Surrogate-model predictions

hexagonal Sc5Ge3(0001)/cubic Si(111) / ML-predicted r²SCAN+rVV10 (remark: this method failed a lab check: work of separation) / W_sep 2.87 J/m²
orthorhombic MgGeN2(100)/tetragonal AgAuF4(112) / ML-predicted r²SCAN+rVV10 / W_sep 1.6 J/m²
α-Al(100)/orthorhombic CaCl2(100) / ML-predicted r²SCAN+rVV10 (remark: this method failed a lab check: work of separation) / W_sep 0.22 J/m²
rhombohedral TlBiTe2(01-12)/rhombohedral RbLaS2(10-14) / ML-predicted r²SCAN+rVV10 / W_sep 0.34 J/m²
cubic Li2Se(110)/cubic MgAl2O4(110) / ML-predicted r²SCAN+rVV10 / W_sep 1.31 J/m²
A15 Nb3Au(100)/rock-salt PaAs(100) / ML-predicted r²SCAN+rVV10 / W_sep 2.75 J/m²
Ag(001) on Nb2O5(110) (B-type pentoxide structure) / ML-predicted r²SCAN+rVV10 (remark: this method failed a lab check: a work of adhesion's change between two substrates) / W_sep 0.78 J/m²
P-4m2 AlInP2(100) [zincblende (110)] on Fd-3m ZnGa2O4(100) / ML-predicted r²SCAN+rVV10 / W_sep 2.6 J/m²
cubic Laves phase ScNi2(111)/trigonal MgI2(0001) / ML-predicted r²SCAN+rVV10 (remark: this method failed a lab check: work of separation) / W_sep 0.48 J/m²
α-Mg3Sb2(0001)/cubic ZnS(111)A / ML-predicted r²SCAN+rVV10 / W_sep 1.02 J/m²
tetragonal Ta2Ni(211)/hexagonal Cr2AlC(0001) / ML-predicted r²SCAN+rVV10 / W_sep 5.47 J/m²
hexagonal Hf(10-11)/orthorhombic TiGe2(001) / ML-predicted r²SCAN+rVV10 / W_sep 3.7 J/m²
I4/mmm Gd2BiO2(001) on C2/m Ni3Sn4(100) / ML-predicted r²SCAN+rVV10 / W_sep 2.32 J/m²
tetragonal MnGa(001)/rock-salt TbN(100) / ML-predicted r²SCAN+rVV10 (remark: this method failed a lab check: work of separation) / W_sep 2.45 J/m²
cubic TiIr3(111)/tetragonal InPS4(100) / ML-predicted r²SCAN+rVV10 (remark: this method failed a lab check: work of separation) / W_sep 1.9 J/m²
trigonal Co2AlSi2(11-20)/cubic YSb(100) / ML-predicted r²SCAN+rVV10 / W_sep 1.82 J/m²